Properties predicted by machine learning

ML-DFT-r2SCAN run on Fe₂AsSe₃ (Pc) (remark: without LO-TO splitting) finished: highest Γ-point phonon frequency = 322 cm^-1
ML-DFT-r2SCAN run on Sn₃Li₄S₈ (R-3m) (remark: without LO-TO splitting) finished: highest Γ-point phonon frequency = 379 cm^-1
ML-r2SCANh run on Bi4ZnO9 (P2/c) (remark: without LO-TO splitting) finished: highest Γ-point phonon frequency = 660 cm^-1
ML-r2SCAN+U run on TaHfBiO₆ (Cmc2₁) (remark: without LO-TO splitting) finished: highest Γ-point phonon frequency = 868 cm^-1
ML-DFT-r2SCAN run on Bi2CdTiO6 (P-1) (remark: without LO-TO splitting) finished: highest Γ-point phonon frequency = 732 cm^-1
ML-DFT-r2SCAN run on La2C2Se6 (Pc) (remark: without LO-TO splitting) finished: highest Γ-point phonon frequency = 992 cm^-1
ML-DFT-r2SCAN run on Ga3AlN4 (I-42m) (remark: without LO-TO splitting) finished: highest Γ-point phonon frequency = 708 cm^-1
ML-r2SCAN+rVV10 run on ZrBe₆Se₈ (Pmmm) (remark: without LO-TO splitting) finished: highest Γ-point phonon frequency = 608 cm^-1
ML-r2SCAN+rVV10 run on Mo₇TcBr₂₈Cl₄ (C2/m) (remark: without LO-TO splitting) finished: highest Γ-point phonon frequency = 316 cm^-1
ML-DFT-HSE06 run on AgB₃P₂S₂ (P-4m2) (remark: without LO-TO splitting) finished: highest Γ-point phonon frequency = 802 cm^-1
ML-r2SCAN+rVV10 run on BiBa₄PO (I4mm) (remark: without LO-TO splitting) finished: highest Γ-point phonon frequency = 282 cm^-1
ML-r2SCAN+U run on Ba₂FeB₂O₆ (P-1) (remark: without LO-TO splitting) finished: highest Γ-point phonon frequency = 1239 cm^-1